Machine-learning estimates for materials that may not exist (not simulated directly).

Compound; Method; Remark; Young's modulus [GPa]
a-Ge26S14Ta60; ML-r²SCAN+rVV10; a learned potential made the glass; 146
a-SiHfOxNy (Si:Hf = 91:9, O:N = 40:60); ML-r²SCAN+rVV10; a learned potential made the glass; 178
a-Ge0.59Ta0.21Ga0.2O2.005; ML-r²SCAN+rVV10; a learned potential made the glass; 61
amorphous Sr34Sb33Al17S16 oxide; ML-r²SCAN+rVV10; a learned potential made the glass; 59
a-Ta0.62Bi0.31Si0.07O2.155; ML-r²SCAN+rVV10; a learned potential made the glass; 74
Co78Si12Ta10 metallic glass; ML-r2SCAN; "a learned potential made the glass; the modulus is about 15% above a fully relaxed glass's"; 172
a-Ga0.46Sn0.29In0.25O1.65; ML-r²SCAN+rVV10; a learned potential made the glass; 121
amorphous Si63Ge37 oxynitride with 5% N; ML-r²SCAN+rVV10; a learned potential made the glass; 64
a-Ge16In7Se77; ML-r²SCAN+rVV10; a learned potential made the glass; 15.5
amorphous C39H40Si21 at 1.723 g/cm³; ML-r²SCAN+rVV10; a learned potential made the glass; 79
a-SrSiBOxNy (Sr:Si:B = 67:21:12, O:N = 46:54); ML-r²SCAN+rVV10; a learned potential made the glass; 58
a-TaSiSrOxNy (Ta:Si:Sr = 42:38:20, O:N = 60:40); ML-r²SCAN+rVV10; a learned potential made the glass; 103
amorphous Ti oxynitride with 39% N; ML-r²SCAN+rVV10; a learned potential made the glass; 159
a-Ge35Se48Si17; ML-r²SCAN+rVV10; a learned potential made the glass; 30.1
amorphous Sn62Zn14Ga13Zr11 oxide; ML-r²SCAN+rVV10; a learned potential made the glass; 126
Co17Fe44P23W16 metallic glass; ML-r2SCAN; "a learned potential made the glass; the modulus is about 15% above a fully relaxed glass's"; 165
amorphous Zn66Sn25In9 oxide; ML-r²SCAN+rVV10; a learned potential made the glass; 107
Co7Fe45Ti21Zr27 metallic glass; ML-r2SCAN; "a learned potential made the glass; the modulus is about 15% above a fully relaxed glass's"; 95
a-Ti0.58Al0.42O1.79; ML-r²SCAN+rVV10; a learned potential made the glass; 140
a-SiAlOxNy (Si:Al = 63:37, O:N = 64:36); ML-r²SCAN+rVV10; a learned potential made the glass; 153
amorphous Ti83Mg17; ML-r2SCAN; "a learned potential made the glass; the modulus is about 15% above a fully relaxed glass's"; 79
amorphous Fe46B31Mo16Sr7; ML-r2SCAN; "a learned potential made the glass; the modulus is about 15% above a fully relaxed glass's"; 141
amorphous Al38Hf34Bi15Co13 oxide; ML-r²SCAN+rVV10; a learned potential made the glass; 120
B21Fe57Zr22 metallic glass; ML-r2SCAN; "a learned potential made the glass; the modulus is about 15% above a fully relaxed glass's"; 139